Surrogate-model predictions

compound	theory	remark	work of separation [J/m²]
Pm-3m K3AuO(100) with a F-43m BN(100) overlayer	ML-estimated r²SCAN+rVV10	-	1.42
Fm-3m Ir(111) with a Fd-3m LuRh2(110) overlayer	ML-estimated r²SCAN+rVV10	-	4.49
NiSi2(111) (fluorite type)/Cd(0001) interface	ML-estimated r²SCAN+rVV10	this method has passed no lab check, and failed one on pairs that react	1.29
Fd-3m ZrW2(111) with a Cmcm Zr3AlN(010) overlayer	ML-estimated r²SCAN+rVV10	-	4.71
Pnma PtSi(101) on P6/mmm TaB2(10-12)	ML-estimated r²SCAN+rVV10	-	3.38
I4/mcm Mo5Si3(100) with a P6_3/mmc Zn(0001) overlayer	ML-estimated r²SCAN+rVV10	-	3.23
P-3m1 Nd2O2Se(0001) with a P6_3/mmc Zr3Al3C5(0001) overlayer	ML-estimated r²SCAN+rVV10	this method failed a lab check: work of separation	1.62
F-43m CdSe(100) with an I4/mmm Ba2ZnN2(001) overlayer	ML-estimated r²SCAN+rVV10	-	1.24
P-3m1 La2O2Se(0001) on Fm-3m MnS(100)	ML-estimated r²SCAN+rVV10	-	1.08
Pm-3m YbIn(110) with a Fm-3m YB12(111) overlayer	ML-estimated r²SCAN+rVV10	-	3.37
I4/mcm Ni2B(211) with a P4/nmm TaMoN(001) overlayer	ML-estimated r²SCAN+rVV10	-	2.55
Fd-3m LaMg2(110) with a P6/mmm YSi2(10-10) overlayer	ML-estimated r²SCAN+rVV10	-	2.24
Im-3m Li(110) with an I4/mmm ZrH2(112) overlayer	ML-estimated r²SCAN+rVV10	-	1.55
P6_3/mmc Er(10-11) with a P6_3/mcm Y5Si3(10-10) overlayer	ML-estimated r²SCAN+rVV10	-	2.48
R-3m Bi4Se3(0001) with a P6_3/mmc Re(0001) overlayer	ML-estimated r²SCAN+rVV10	-	2.13
Fm-3m RbF(100) with a P2_1/c Pd7Se2(10-1) overlayer	ML-estimated r²SCAN+rVV10	this method failed a lab check: work of separation	0.43
Fm-3m SrTe(100) with a Pna2_1 BeSiN2(010) overlayer	ML-estimated r²SCAN+rVV10	-	1.02
P4mm BaTiO3(210) with an I4/mcm CuAl2(211) overlayer	ML-estimated r²SCAN+rVV10	this method failed a lab check: work of separation	2.05
Fm-3m TaC(100) on I4/mmm Y2BiO2(001)	ML-estimated r²SCAN+rVV10	-	2.05
Pm-3m SrTiO3(100) with an I-4 ZnAl2Se4(100) overlayer	ML-estimated r²SCAN+rVV10	-	0.4
R-3m As(0001) on Pm-3m LaB6(111)	ML-estimated r²SCAN+rVV10	-	0.62
P-31m Ta2N(0001) with a P-3m1 ZrTe2(0001) overlayer	ML-estimated r²SCAN+rVV10	-	1.78
Fm-3m SrO(100) with a Fd-3m YRh2(110) overlayer	ML-estimated r²SCAN+rVV10	this method failed a lab check: work of separation	1.59
P-3m1 CaI2(0001) with a P6_3/mmc BaAgP(0001) overlayer	ML-estimated r²SCAN+rVV10	-	0.31
P-31m Ta2N(10-10) with an I4/mcm TiSb2(112) overlayer	ML-estimated r²SCAN+rVV10	-	3.22
P-3m1 Co2AlSi2(0001) with a Fm-3m Pt(100) overlayer	ML-estimated r²SCAN+rVV10	-	4.65
Im-3m V(110) with a Ccce AuSn4(001) overlayer	ML-estimated r²SCAN+rVV10	-	3.02
P3_121 Te(10-10) with an I4/mmm ZrAl3(101) overlayer	ML-estimated r²SCAN+rVV10	this method failed a lab check: work of separation	1.76
P4_12_12 Ti5Si4(100) with a P6_3/mmc NiSb(0001) overlayer	ML-estimated r²SCAN+rVV10	-	3.84
Pnma BaCO3(100) with a Pmmn Cu3Al(100) overlayer	ML-estimated r²SCAN+rVV10	this method failed a lab check: work of separation	0.68
Pm-3m SrZrO3(100) with a Pa-3 PdSb2(100) overlayer	ML-estimated r²SCAN+rVV10	this method failed a lab check: work of separation	0.68
P63/mmc Re(10-10) on P4/mbm Ta3B2(111)	ML-estimated r²SCAN+rVV10	-	5.98